Approximate values from a learned model

At the ML-r²SCAN level, a-SiPO$_x$N$_y$ (Si:P = 58:42, O:N = 68:32) (remark: a learned potential made the glass) shows a static dielectric constant of 5.3.

At the ML-r2SCAN+rVV10 level, NaSbO2(OH)2 [P-1] shows a formation energy of -1.5 eV/atom.